A fitted model's guesses.

CaEu3V2Co2O14 (C2/m) / ML-r2SCAN+U and HSE06 / static ε_r: 23.9
AlHf5N8 (aluminum hafnium nitride) (F-43m, #216) / ML-DFT (r2SCAN) / bulk modulus K: 214 GPa
a-Si0.71Ge0.12B0.1W0.07Ox / ML-r2SCAN with HSE06's shift (remark: a learned potential made the glass; this method failed a lab check) / predicted band gap energy by the Tauc method: 5.57 eV
Y2PSe4 (Fd-3m, #227) / ML-r2SCAN+rVV10 / formation energy per atom: -1.36 eV/atom
Ga in Cu at 800 K / ML-DFT (r2SCAN) / grain-boundary segregation free energy ΔG_seg: -0.22 eV
CuAu (101)/B-ended ScB2 (11−21) stack / ML-r2SCAN+rVV10 (remark: this method failed a lab check) / interfacial work of separation: 3.03 J/m²
Ti3ZrS8 (titanium zirconium sulfide) (R-3m, #166) / ML-hybrid DFT (HSE06) / predicted energy band gap: 0.85 eV
HfW6S8 (hafnium tungsten sulfide) (R-3, #148) / ML-DFT (r2SCAN) / modulus of elasticity in shear: 58 GPa
Li4Ca3SbS2F9 (P-1, #2) / ML-r2SCAN+rVV10 / electron effective mass: 1.20 m₀
(IO)2SeO4 (2L) / ML-r2SCAN+rVV10 (remark: this method failed a lab check) / work of adhesion: 0.385 J/m²
film of RuAl (100) on CuInS2 (101) / ML-r2SCAN+rVV10 (remark: this method failed a lab check) / interfacial work of separation: 3.15 J/m²
a-SiO2–SiMg interface / ML-DFT (r2SCAN) (remark: a learned potential made the glass) / unrelaxed W_ad: 1.41 J/m²